Estimated by a model fitted to DFT

With estimated r2SCAN+rVV10, we obtain for ThOTe(001) on a KSnAs(10-10) substrate a work of separation (WoS) of 0.45 J/m². With estimated r2SCAN+rVV10, we obtain for RbLaSe$_2$(0001) on a Ba$_2$Bi$_2$O$_5$(100) substrate a work of separation (WoS) of 0.36 J/m². Calculations on P4/mcc TaTe4(100) on P-3m1 Pr2O3(0001) with estimated r2SCAN+rVV10 (remark: this method failed a lab check: work of separation) yield a work of separation (WoS) of 0.59 J/m². With estimated r2SCAN+rVV10, we obtain for RhSi(110) (FeSi type) with a W(110) overlayer (remark: this method has passed no lab check, and failed one on pairs that react) an interfacial cleavage energy of 4.04 J/m². Calculations on P63/mmc Hf3Al3C5(0001) on Fm-3m Au(100) with estimated r2SCAN+rVV10 yield a work of separation (WoS) of 3.28 J/m². With estimated r2SCAN+rVV10, we obtain for P-4m2 HgCdTe2(100) [zincblende (110)] on P3121 BeF2(10-10) a work of separation (WoS) of 0.43 J/m². With estimated r2SCAN+rVV10, we obtain for CoB(210) on an Ir$_2$Si(100) substrate a work of separation (WoS) of 4.39 J/m². With estimated r2SCAN+rVV10, we obtain for Pd$_3$Sn(100) on a SrBi$_2$Ta$_2$O$_9$(100) substrate (remark: this method failed a lab check: work of separation) a work of separation (WoS) of 1.31 J/m².